Machine-learning estimates for known or invented materials (not simulated directly).

ML-r2SCAN shifted to the HSE06 gap predicts that SrAgPO<sub>4</sub> (No. 63) has an optical absorption edge at 1 μm⁻¹ (direct transitions only) of 4.9 eV.

ML-r2SCAN+U shifted to the HSE06 gap predicts that LaUO2Cl2 (P4mm) has an optical absorption edge at 1 μm⁻¹ (direct transitions only) of 2.2 eV.

ML-r2SCAN shifted to the HSE06 gap predicts that ScCaIO₆ (No. 163) has an optical absorption edge at 1 μm⁻¹ (direct transitions only) of 5.1 eV.

ML-r2SCAN+U shifted to the HSE06 gap predicts that NaV<sub>2</sub>P<sub>3</sub>O<sub>11</sub> (No. 4) has an optical absorption edge at 1 μm⁻¹ (direct transitions only) of 3.0 eV.